Values estimated by a neural network for real and hypothetical materials:

We ran ML-r²SCAN on Ba₃OsRh (No. 14) and found that its ωp is 1.59 eV.
When amorphous Al₂O₃-P₂O₅-ZnO (molar ratio 65.4:21.5:13.1) is calculated with ML-r2SCAN+rVV10 (remark: a learned potential made the glass), the formation energy per atom is -2.93 eV per atom.
We ran ML-r2SCAN with HSE06's shift on amorphous TeO₂-ZrO₂-Nb₂O₅ (molar ratio 60.8:28.7:10.5) (remark: a learned potential made the glass; this method failed a lab check) and found that its estimated Tauc gap is 3.74 eV.
When NaLi₆BiO₆ (No. 166) is calculated with ML-r²SCAN, the static dielectric constant is 9.4.
We ran ML-r²SCAN on TbMn2 (Cmcm) and found that its ωp is 1.96 eV.
When R-3m NaScO2(10-14) on Cmc21 BaBi2Ta2O9(100) is calculated with ML-r2SCAN+rVV10 (remark: this method failed a lab check), the work of separation per unit area is 1.17 J m⁻².
We ran ML-r2SCAN+rVV10 on Sr₂SiO₄ (No. 115) and found that its E_f is -3.24 eV per atom.
We ran an ML model of a dielectric-dependent hybrid + SOC on the interface of β-AlInₓGa₁₋ₓO₃ (x = 0.5) with β-(AlₓGa₁₋ₓ)₂O₃ (x = 0.75), strained to β-Ga₂O₃ (2̄01) (remark: this method failed a lab check) and found that its barrier height for holes going from β-AlIn₀.₅Ga₀.₅O₃ to β-Al₁.₅Ga₀.₅O₃ is 0.62 eV.
We ran ML-r2SCAN+rVV10 on amorphous Ta₂O₅-Nb₂O₅ (41 mol% Nb₂O₅, balance Ta₂O₅) (remark: a learned potential made the glass) and found that its ρ is 6.03 g/cm^3.
We ran ML-r²SCAN on SiO₂/HfO₂ (amorphous, oxide dipole layer with Ge/Nd = 50/50) (remark: a learned potential made the glass; this method failed a lab check; the HfO2 is largely crystalline) and found that its Vt shift is -0.316 V.
When a neutral Hf vacancy in Sc2HfRe3 (R-3m) (Hf-rich) is calculated with ML-r²SCAN, the defect formation energy is 4.10 eV.
When Li₂AgMn (No. 216) is calculated with ML-r²SCAN, the intraband plasma energy at the r2SCAN level is 6.05 eV.
We ran ML-HSE06 on BaPdAsO₆ (No. 149) and found that its estimated bandgap is 0.24 eV.
When Mg in dilute solid solution in omega-phase Ti is calculated with ML-r²SCAN, the solution enthalpy referenced to the pure solute element is 0.72 eV.
When Mg₃Ga₄Bi₄Pd₃ (No. 14) is calculated with ML-r²SCAN, the compression modulus is 64 GPa.
When TcPt₆Ga (No. 123) is calculated with ML-r²SCAN, the ωp is 3.61 eV.